These calculated values have been blurred a little, so none is exact.

If you need the φBn for Ir2Si/CdSe (0001) (remark: this method failed its lab check), approximate r2SCAN with HSE06 band edges gives about 0.2 eV.
Within approximate r2SCAN+rVV10 with HSE06 band edges, the valence band offset ΔEv (positive if lower in ZrSeS) for the 2D heterostructure ZrSeS/PdSe2 (remark: this method failed a lab check: barrier for holes) comes to about 0.38 eV.
The metastable (+7/+6) CTL below the CBM obtained with approximate HSE06 for the F_O–C_O complex in ordered Hf0.5Zr0.5O2 (Pc, monoclinic, ordered alloy) (remark: the host may rearrange around C_O–F_O(+7); C_O–F_O(+7) may not be converged) is about 2.70 eV.
As for the Li interstitial at the interface between the Ge layer and the underlying Si0.25Ge0.75(001) (1.59×10¹⁴ atoms/cm²) (remark: the alloy is an ordered stand-in), the segregation energy relative to bulk germanium with approximate r2SCAN comes out at -0.03 eV.
Approximate r2SCAN+rVV10 predicts the interfacial work of separation for I4/mmm HfH2 (101) covered by P4/mmm MnIr (110) to be 3.54 J/m^2.
Evaluating the E_rel of an interstitial in the Si0.5Ge0.5 interior vs. the main interface site for an interstitial F atom at the Si0.5Ge0.5-on-Ge(001) interface (1.55×10¹⁴ atoms/cm²) (remark: the alloy is an ordered stand-in) with approximate HSE06 gives about 0.15 eV.
This section concerns Pb_Ge or Pb_Si at the Si0.5Ge0.5/Si(001) interface (1.69×10¹⁴ atoms/cm²) (remark: the alloy is an ordered stand-in), whose partitioning energy (bulk Si0.5Ge0.5 minus bulk Si) in approximate HSE06 is -0.09 eV.
Going by approximate r2SCAN, the (-2/-4) CTL above the VBM for the H_i–Va_Al complex in alpha-Al2O3 (R-3c, rhombohedral) (remark: the host may rearrange around v_Al–H_i(-4); v_Al–H_i(-4) may not be converged) should be about 6.2 eV.
